Surrogate-model predictions

ML-r2SCAN+rVV10 gives Be (0001) [P63/mmc] on top of BAs (111)B [F-43m] (remark: this method failed a lab check: work of separation) an interface separation energy of 1.8 J/m^2. ML-r2SCAN+rVV10 predicts that Re (0001) bonded to TiSi-terminated Ti5Si3 (0001) (remark: this method has passed no lab check, and failed one on pairs that react) has a work of interfacial separation per unit area of 4.9 J/m^2. ML-r2SCAN+rVV10 predicts that I-42m Cu2ZnGeS4(110) on Fm-3m Ar(111) has an interface separation energy of 0.1 J/m^2. ML-r2SCAN+rVV10 gives Co (111) [Fm-3m] on top of CuGaTe2 (110) [I-42d] (remark: this method failed a lab check: work of separation) an interface separation energy of 1.7 J/m^2. ML-r2SCAN+rVV10 gives P21212 Pd7Se4(110) on Pnma IrSi(101) an interface separation energy of 2.6 J/m^2. ML-r2SCAN+rVV10 predicts that NiSi (001) [Pnma] on top of Nb3Ge (100) [Pm-3n] has an interface separation energy of 4.2 J/m^2. ML-r2SCAN+rVV10 predicts that P63/mmc Cd(0001) on P-3m1 Sm2O2Se(01-11) (remark: this method failed a lab check: work of separation) has an interface separation energy of 0.5 J/m^2. ML-r2SCAN+rVV10 gives P4/mmm PdHg(101) on P63mc MoN(10-11) an interface separation energy of 2.3 J/m^2. ML-r2SCAN+rVV10 predicts that P-6m2 TaN(10-10) on Pm-3m SrTl(111) has an interface separation energy of 1.4 J/m^2. ML-r2SCAN+rVV10 gives ThRh3 (111) [Pm-3m] on top of AgYTe2 (001) [P-421m] (remark: this method failed a lab check: work of separation) an interface separation energy of 1.9 J/m^2. ML-r2SCAN+rVV10 gives La (0001) [P63/mmc] on top of Nb5Te4 (110) [I4/m] an interface separation energy of 1.7 J/m^2. ML-r2SCAN+rVV10 predicts that K2HgO2 (001) [I4/mmm] on top of Sc2S3 (001) [Fddd] has an interface separation energy of 0.5 J/m^2. ML-r2SCAN+rVV10 gives Cu (110) [Fm-3m] on top of Ca3VN3 (010) [Cmcm] (remark: this method failed a lab check: work of separation) an interface separation energy of 1.5 J/m^2. ML-r2SCAN+rVV10 predicts that TbMg (100) [Pm-3m] on top of Sm2O2S (01-11) [P-3m1] (remark: this method failed a lab check: work of separation) has an interface separation energy of 2 J/m^2. ML-r2SCAN+rVV10 gives AgAlTe2 (110) [I-42d] on top of Rb2PtS2 (001) [Immm] an interface separation energy of 0.3 J/m^2. ML-r2SCAN+rVV10 predicts that P41212 SiO2(100) on R-3 BaSnF6(01-12) has an interface separation energy of 1.8 J/m^2. ML-r2SCAN+rVV10 predicts that P42/mnm MgF2(110) on Pnma BaH2(011) has an interface separation energy of 0.8 J/m^2. ML-r2SCAN+rVV10 predicts that Pm-3m MgAu(111) on P21/m ZrTe3(001) has an interface separation energy of 1 J/m^2. ML-r2SCAN+rVV10 gives Ba2ZnSb2 (110) [Ibam] on top of TiO2 (110) [P42/mnm] an interface separation energy of 0.8 J/m^2. ML-r2SCAN+rVV10 gives TaN (100) [Fm-3m] on top of ZrTe2 (0001) [P-3m1] an interface separation energy of 1 J/m^2. ML-r2SCAN+rVV10 gives Zr2InN (0001) [P63/mmc] on top of TbHg (110) [Pm-3m] an interface separation energy of 2.8 J/m^2. ML-r2SCAN+rVV10 gives YRh2 (110) [Fd-3m] on top of RbI (100) [Fm-3m] (remark: this method failed a lab check: work of separation) an interface separation energy of 0.7 J/m^2. ML-r2SCAN+rVV10 gives V (110) [Im-3m] on top of Nb3Sn (100) [Pm-3n] an interface separation energy of 4.2 J/m^2. ML-r2SCAN+rVV10 gives Ca3Ti2O7 (100) [Cmc21] on top of GaAs (110) [F-43m] an interface separation energy of 0.6 J/m^2. ML-r2SCAN+rVV10 predicts that CuTe (001) [Pmmn] on top of Ca4Bi2O (001) [I4/mmm] (remark: this method failed a lab check: work of separation) has an interface separation energy of 0.6 J/m^2. ML-r2SCAN+rVV10 gives Pnma Ni2Si(001) on P63/mcm Mn5Ge3(10-10) an interface separation energy of 3.2 J/m^2. ML-r2SCAN+rVV10 predicts that P42/mnm IrO2(100) on P6/mmm ThNi2(0001) has an interface separation energy of 5.3 J/m^2. ML-r2SCAN+rVV10 gives NiB (010) [Cmcm] on top of Ni3P (100) [I-4] an interface separation energy of 3.3 J/m^2. ML-r2SCAN+rVV10 gives R-3m LiPb(11-20) on P-62m Pd2Si(10-10) an interface separation energy of 1.8 J/m^2. ML-r2SCAN+rVV10 gives Sc (0001) bonded to IrSi (011) (remark: this method has passed no lab check, and failed one on pairs that react) a work of interfacial separation per unit area of 4.6 J/m^2. ML-r2SCAN+rVV10 predicts that Pd2B (101) [Pnnm] on top of RbAgO (101) [I4/mmm] (remark: this method failed a lab check: work of separation) has an interface separation energy of 0.8 J/m^2. ML-r2SCAN+rVV10 gives Co2Si (001) [Pnma] on top of AlNbO4 (20-1) [C2/m] (remark: this method failed a lab check: work of separation) an interface separation energy of 0.7 J/m^2.